These calculated values have been blurred a little, so none is exact

Task: estimate the approximate HSE06 result for a nearest-neighbor pair of a Si atom occupying an Y site and Ge on the Y site in bixbyite Y2O3.
Answer: fixed-charge binding energy for Ge_Y(+1) + Si_Y(+2) → Ge_Y–Si_Y(+3) 0.28 eV